Surrogate-model predictions

1. Fm-3m HfN(100) on P-4m2 AlInP2(112) [zincblende (110)]: surrogate r2SCAN+rVV10 (remark: this method failed a lab check: work of separation) work of separation 1.61 J m-2
2. tetragonal Ta₅Ge₃(110) on top of rhombohedral KErTe₂(101̄1): surrogate r2SCAN+rVV10 (remark: this method failed a lab check: work of separation) work of separation 1.34 J m-2